Estimates for ideal, clean interfaces

1. BiCuS2(001)/Ba2CaWO6(110) interface: surrogate r²SCAN+rVV10 ideal work of separation 0.9 J m⁻²
2. NaMgF3(010)/CaCN2(01-12) interface: surrogate r²SCAN+rVV10 ideal work of separation 0.9 J m⁻²
3. ZrIr3(100)/SrSnO3(001) interface: surrogate r²SCAN+rVV10 (remark: this method failed a lab check: work of separation) ideal work of separation 2.7 J m⁻²
4. C2/c SrAl4O7(001) on Pnma BiF3(010): surrogate r²SCAN+rVV10 ideal work of separation 2 J m⁻²
5. Fm-3m AcH2(111) on Cmcm TiSi2(010): surrogate r²SCAN+rVV10 ideal work of separation 2.1 J m⁻²
6. R-3m As(0001) on Fm-3m Al(110): surrogate r²SCAN+rVV10 ideal work of separation 0.8 J m⁻²
7. Au(110)/W2B(211) interface: surrogate r²SCAN+rVV10 ideal work of separation 3.3 J m⁻²
8. Cu3Au(100)/RbSmO2(0001) interface: surrogate r²SCAN+rVV10 (remark: this method failed a lab check: work of separation) ideal work of separation 0.5 J m⁻²
9. Pm-3m ScPt3(100) on R-3m KTbS2(10-14): surrogate r²SCAN+rVV10 (remark: this method failed a lab check: work of separation) ideal work of separation 1.6 J m⁻²
10. TiN(100)/UO3(100) interface: surrogate r²SCAN+rVV10 (remark: this method failed a lab check: work of separation) ideal work of separation 1.2 J m⁻²
11. NbRh3(110)/SrTiO3(110) interface: surrogate r²SCAN+rVV10 (remark: this method failed a lab check: work of separation) ideal work of separation 2.2 J m⁻²
12. Ti(0001)/Sb2Te3(0001) interface: surrogate r²SCAN+rVV10 (remark: this method failed a lab check: work of separation) ideal work of separation 2.2 J m⁻²
13. CoPt(100)/orthorhombic BiVO4(010) interface: surrogate r²SCAN+rVV10 (remark: this method failed a lab check: work of separation) ideal work of separation 1.3 J m⁻²
14. Ti2O(0001)/SrCaGe(100) interface: surrogate r²SCAN+rVV10 (remark: this method failed a lab check: work of separation) ideal work of separation 1.3 J m⁻²
15. NbPd3(112)/BaAg5(11-21) interface: surrogate r²SCAN+rVV10 ideal work of separation 2.5 J m⁻²
16. Li(100)/SrMoO4(001) interface: surrogate r²SCAN+rVV10 (remark: this method failed a lab check: work of separation) ideal work of separation 0.9 J m⁻²
17. W2C(101)/NbRu(101) interface: surrogate r²SCAN+rVV10 ideal work of separation 5 J m⁻²
18. CoPt(100)/TaNi2(112) interface: surrogate r²SCAN+rVV10 ideal work of separation 5.1 J m⁻²
19. P63/mmc Os(0001) on Pnma IrSi(011): surrogate r²SCAN+rVV10 ideal work of separation 4.1 J m⁻²
20. Zr(0001) on Si-ended Mo3Si(110) (A15 structure): surrogate r²SCAN+rVV10 (remark: this method has passed no lab check, and failed one on pairs that react) ideal work of separation 4.1 J m⁻²
21. Ni3Si(100)/Sr(10-11) interface: surrogate r²SCAN+rVV10 ideal work of separation 2.4 J m⁻²
22. P-6m2 WC(10-10) on Fddd Ag2SO4(111): surrogate r²SCAN+rVV10 (remark: this method failed a lab check: work of separation) ideal work of separation 1.3 J m⁻²
23. Cu2ZnGeTe4(001)/GaSb(100) interface: surrogate r²SCAN+rVV10 ideal work of separation 1.5 J m⁻²
24. F-43m AlAs(110) on Pm-3m KMgF3(100): surrogate r²SCAN+rVV10 ideal work of separation 0.5 J m⁻²
25. GeS(001)/CaIn2P2(0001) interface: surrogate r²SCAN+rVV10 ideal work of separation 0.9 J m⁻²
26. Bi2O3(010)/Cu(111) interface: surrogate r²SCAN+rVV10 (remark: this method failed a lab check: a work of adhesion's change between two substrates) ideal work of separation 0.7 J m⁻²
27. PdGe(011)/Na(100) interface: surrogate r²SCAN+rVV10 ideal work of separation 1.5 J m⁻²
28. P42/ncm AuI(001) on F-43m BP(100): surrogate r²SCAN+rVV10 ideal work of separation 0.3 J m⁻²
29. TiAl-terminated Ti3AlC(111)/Tl(0001) interface: surrogate r²SCAN+rVV10 (remark: this method has passed no lab check, and failed one on pairs that react) ideal work of separation 2 J m⁻²
30. Cu2HgGeS4(110)/Ga2Se3(010) interface: surrogate r²SCAN+rVV10 ideal work of separation 0.9 J m⁻²
31. CaMg2As2(10-11)/Cu2CdSiSe4(010) interface: surrogate r²SCAN+rVV10 ideal work of separation 0.5 J m⁻²
32. Ge(100)/Cu3TaSe4(100) interface: surrogate r²SCAN+rVV10 ideal work of separation 0.7 J m⁻²